Machine-learning estimates, not calculations

| Formula | Method | Remark | Work of separation [J/m²] |
|---|---|---|---|
| hexagonal Cr₂AlC(101̄0) on top of tetragonal Ba₂Nb₅O₉(001) | ML-predicted r2SCAN+rVV10 | - | 1.22 |
| cubic V₃Si(100) on top of tetragonal Ba₄Sb₂O(001) | ML-predicted r2SCAN+rVV10 | this method failed a lab check: work of separation | 1.33 |
| orthorhombic Ru₂Si(100) on top of tetragonal W₂B(101) | ML-predicted r2SCAN+rVV10 | - | 6.13 |
| rhombohedral perovskite LaCuO₃(011̄2) on top of trigonal Er₂O₂Se(0001) | ML-predicted r2SCAN+rVV10 | this method failed a lab check: work of separation | 1.59 |
| cubic LaSn₃(100) on top of orthorhombic Nb₂C(100) | ML-predicted r2SCAN+rVV10 | - | 2.78 |
| brookite-structured TiO₂(001)/Fe(110) interface | ML-predicted r2SCAN+rVV10 | this method failed a lab check: a work of adhesion's change between two substrates | 2.01 |
| cubic TaIr₃(100) on top of cubic RbAu(110) | ML-predicted r2SCAN+rVV10 | this method failed a lab check: work of separation | 1.84 |
| Cmcm ScGe(001) on P4/mmm MnPt(110) | ML-predicted r2SCAN+rVV10 | - | 2.96 |
| P-4m2 Si3Ge(210) [diamond structure (310)] on Cmcm InVO4(001) | ML-predicted r2SCAN+rVV10 | - | 2.37 |
| P63/mmc Lu(10-10) on I-4 InPS4(100) | ML-predicted r2SCAN+rVV10 | this method failed a lab check: work of separation | 3.23 |
| hexagonal Pm(0001) on top of hexagonal NbSi₂(0001) | ML-predicted r2SCAN+rVV10 | - | 3.13 |
| La(111) on TiSi2(111) (C49 structure) | ML-predicted r2SCAN+rVV10 | this method has passed no lab check, and failed one on pairs that react | 2.85 |